Estimated by a model fitted to DFT

1. cubic Ir(111)/rhombohedral Al2O3(0001): ML-r2SCAN+rVV10 (remark: this method failed a lab check: work of separation) interfacial work of separation 1.8 J/m²
2. tetragonal FePt(100)/cubic Tl2PtCl6(100): ML-r2SCAN+rVV10 (remark: this method failed a lab check: work of separation) interfacial work of separation 0.8 J/m²